| Formula | Method | Remark | Barrier height Φ_Bn [eV] |
|---|---|---|---|
| diamond(110) contacted by Er3Si5 | ML-r2SCAN with HSE06 band edges | this method failed a lab check; 4f levels left out | 4.3 |
| GaN(000-1) contacted by ErH2 | ML-r2SCAN with HSE06 band edges | this method failed a lab check; 4f levels left out | 0.3 |
| AlN(10-10) contacted by ZrBi | ML-r2SCAN with HSE06 band edges | this method failed a lab check | 2.3 |
| InGaAs2(001) contacted by Ti2N | ML-r2SCAN with HSE06 band edges | this method failed a lab check | -0.1 |
| O-terminated diamond(100) contacted by ErAs | ML-r2SCAN with HSE06 band edges | this method failed a lab check; 4f levels left out | 3.7 |
| ZnO(0001) contacted by AuAl2 | ML-r2SCAN with HSE06 band edges | this method failed a lab check | -0.8 |
| InAs(100) contacted by V3Pd | ML-r2SCAN with HSE06 band edges | this method failed a lab check | -0.3 |
| CdSe(0001) contacted by ScNi2Ga | ML-r2SCAN with HSE06 band edges | this method failed a lab check | -0.6 |